crystal; symmetry; functional; ideal solar cell efficiency for a 0.5 μm thick absorber with direct absorption only [%]
In3Ti4Te9; C2; ML-r2SCAN+U shifted to the HSE06 gap; 18
K2CdICl5; Cmc21; ML-r2SCAN+rVV10 shifted to the HSE06 gap; 2
monoclinic Br₈CeI₁₄Pu₃Tl₆; C2/m, monoclinic; ML-r2SCAN+rVV10 shifted to the HSE06 gap; 23
CsRbSiSeS2; Amm2; ML-r2SCAN+rVV10 shifted to the HSE06 gap; 0
rhombohedral Br₂Cu₃H₆NiO₆; R-3m, rhombohedral; ML-r2SCAN+U shifted to the HSE06 gap; 1
NaWSbO6; P-31c; ML-r2SCAN shifted to the HSE06 gap; 0
Rb2Pb3Br8; C2/m; ML-r2SCAN shifted to the HSE06 gap+SOC; 1
hexagonal ordered CaTe₀.₅Se₀.₅; P6₃/mmc, hexagonal; ML-r2SCAN+rVV10 shifted to the HSE06 gap; 2
Ni2CeSnO6; R3; ML-r2SCAN+U shifted to the HSE06 gap; 4
Pr2Ti2O5Se2; C2/m; ML-r2SCAN shifted to the HSE06 gap; 16
tetragonal Ag₂BaSe₂; I4/mmm, tetragonal; ML-r2SCAN shifted to the HSE06 gap; 28
Ba3WAuN5; Pc; ML-r2SCAN shifted to the HSE06 gap; 10